formula; symmetry; case; method; remark; (1+/0) defect level above the top of the valence band [eV]
trigonal Ac2MgTe2Se2; P312; Te vacancy (V_Te); ML-DD-RSH-CAM; further charges may be stable; 2.20